Output of a DFT surrogate for materials that may not exist:

At the ML-r²SCAN level, Te in Mo at 600 K shows an intergranular segregation free energy of -1.4 eV.
At the ML-r²SCAN level, Ir dissolved in Al at 500 K shows an intergranular segregation free energy of -0.6 eV.
At the ML-r²SCAN level, C dissolved in Ni at 450 K shows an intergranular segregation free energy of -0.8 eV.
According to ML-r²SCAN, Au dissolved in Al at 550 K has an intergranular segregation free energy of -0.4 eV.
According to ML-r²SCAN, Ta dissolved in Pd at 750 K has an intergranular segregation free energy of 0.0 eV.
At the ML-r²SCAN level, Br in Ag at 850 K shows an intergranular segregation free energy of -0.5 eV.
According to ML-r²SCAN, Li in Ag at 600 K has an intergranular segregation free energy of -0.1 eV.
At the ML-r²SCAN level, Sb dissolved in Cu at 800 K shows an intergranular segregation free energy of -0.7 eV.
At the ML-r²SCAN level, P dissolved in Cu at 400 K shows an intergranular segregation free energy of -0.9 eV.
At the ML-r²SCAN level, Cr in Ta at 500 K shows an intergranular segregation free energy of -0.6 eV.
At the ML-r²SCAN level, Bi dissolved in Cu at 500 K shows an intergranular segregation free energy of -1.0 eV.
According to ML-r²SCAN, Mo in Al at 800 K has an intergranular segregation free energy of -0.3 eV.
According to ML-r²SCAN, I in Pt at 750 K has an intergranular segregation free energy of -1.0 eV.
According to ML-r²SCAN, Zr dissolved in Al at 650 K has an intergranular segregation free energy of -0.4 eV.
At the ML-r²SCAN level, C dissolved in Ru at 900 K shows an intergranular segregation free energy of -1.0 eV.
At the ML-r²SCAN level, Mg in hcp Co at 700 K shows an intergranular segregation free energy of -0.5 eV.
At the ML-r²SCAN level, Sb dissolved in Au at 550 K shows an intergranular segregation free energy of -0.4 eV.
According to ML-r²SCAN, bromine in hexagonal close-packed cobalt at 400 K has an intergranular segregation free energy of -1.2 eV.
At the ML-r²SCAN level, Rh dissolved in Cu at 550 K shows an intergranular segregation free energy of -0.1 eV.
At the ML-r²SCAN level, C dissolved in Co at 600 K shows an intergranular segregation free energy of -0.7 eV.
At the ML-r²SCAN level, Nb dissolved in Pd at 700 K shows an intergranular segregation free energy of -0.1 eV.
At the ML-r²SCAN level, Sb dissolved in Ag at 550 K shows an intergranular segregation free energy of -0.2 eV.
According to ML-r²SCAN, As dissolved in Al at 650 K has an intergranular segregation free energy of -0.5 eV.
At the ML-r²SCAN level, Ba dissolved in Mo at 600 K shows an intergranular segregation free energy of -2.5 eV.